ordered Al0.5Ga0.5Sb [P-4m2], vanadium on the aluminum site by an ML model of the study of a defect (r²SCAN+rVV10, against HSE06's band edges) (remark: further charges may be stable) => defect's formation energy in mid-gap, under the growth that favours it 1.30 eV
BaO-terminated cubic perovskite-structured BaSnO3(001)/Os(0001) interface by ML-r²SCAN+rVV10 with HSE06 band edges => electron barrier -0.06 eV
Hg0.375Mg0.625Se/In0.75Al0.25As0.75Sb0.25 on AlSb(001) by ML-HSE06 + spin-orbit coupling (remark: this method failed a lab check) => electron barrier from the first layer into the second -0.07 eV
BeRb2Se2 [Ibam] by ML-r²SCAN+rVV10 => mean lattice thermal conductivity with one isotope of each element at 300 K by the Boltzmann equation in r2SCAN 1.55 W/(m K)
silicon magnesium oxynitride glass (Si0.84Mg0.16O0.998N0.561) by ML-hybrid DFT (HSE06) (remark: a learned potential made the glass) => predicted gap with tail states 4.47 eV
CdNiO12Ta4 [Cmmm], (010) slab by ML-RPBE => adsorption energy of H by RPBE -0.70 eV
silicon aluminum lanthanum oxynitride glass (Si0.72Al0.19La0.09O0.989N0.581) by ML-DFT (r2SCAN) (remark: a learned potential made the glass) => predicted gap with tail states 3.31 eV
MnP-structured PdSi(111)/Sb(0001) interface by ML-r²SCAN+rVV10 (remark: this method failed a lab check) => work of separation 1.00 J/m²
ErPS4 [I4_1/acd], sulfur interstitial, Δμ at the growth limit of lowest defect ΔHf by ML-r²SCAN+rVV10 with HSE06 band edges (remark: further charges may be stable) => formation energy with Fermi level in mid gap 1.32 eV
AlN [P4_2/mnm], titanium on the aluminum site by ML-DD-RSH-CAM (remark: further charges may be stable) => transition level above valence band (+1/0) 3.90 eV
Pt2Sr3Y [Cmcm] by ML-DFT (r2SCAN) => energy of formation -0.74 eV per atom
ordered Cs4SnAsI2.5Br2.5 [P1], (010) slab, from the bulk band edges by ML-r²SCAN+rVV10 => ionization potential 4.17 eV
CrLiO4Zn [Imma] by ML-r²SCAN+U => shear modulus 59 GPa
junction between Al0.0625Ga0.9375Sb and InAs, (001) orientation, at the in-plane lattice constant of AlAs0.8125Sb0.1875 by ML-HSE06 + spin-orbit coupling (remark: this method failed a lab check) => electron barrier from the first layer into the second -0.90 eV
MoN2 [Fd-3m] by ML-r²SCAN+rVV10 => shear modulus 23.1 GPa
Co2O14Sr6Zr3 [P2_1/c], (001) slab, from the bulk band edges by ML-hybrid DFT (HSE06) => ionization potential 4.44 eV
YF3 [R-3c], (01-12) surface, from the bulk band edges by ML-r²SCAN+U => ionization potential 10.23 eV
Cs2N4O3 [P-42_1m] by ML-hybrid DFT (HSE06) => predicted band gap 3.86 eV
AlAs0.5Sb0.5/In0.625Ga0.375As0.625P0.375 on InAs(001) by ML-HSE06 + spin-orbit coupling (remark: this method failed a lab check) => hole barrier from the first layer into the second -0.04 eV
AlGaMgO4 [P4_122], aluminum antisite on the gallium site by an ML model of the study of a defect (r²SCAN, against HSE06's band edges, with one trapped carrier's self-interaction removed) (remark: further charges may be stable) => defect's formation energy in mid-gap, under the growth that favours it -0.10 eV
junction between AlSb and In0.1875Ga0.8125N, (0001) orientation, at the in-plane lattice constant of GaN by ML-HSE06 + spin-orbit coupling (remark: this method failed a lab check) => electron barrier from the first layer into the second -0.24 eV
junction between GaAs and In0.375Al0.0625Ga0.5625P, (001) orientation, at the in-plane lattice constant of ZnSe by ML-HSE06 + spin-orbit coupling (remark: this method failed a lab check) => electron barrier from the first layer into the second 0.28 eV
Sr(111) on ZrSiO4(100) (zircon structure) by ML-r²SCAN+rVV10 (remark: this method failed a lab check) => work of separation 1.03 J/m²
Ag2Mg2SbO6 [I-4m2] by ML-DFT (r2SCAN) => energy of formation -1.57 eV per atom